Surrogate-model predictions for possibly hypothetical materials (not first-principles results):

Ca3Ga2P4 (Pnnm) / ML-r²SCAN+rVV10 (remark: without LO-TO splitting) / top optical phonon: 363 cm⁻¹
Sb4CoP10 (R3m) / ML-DFT-r2SCAN (remark: without LO-TO splitting) / top optical phonon: 431 cm⁻¹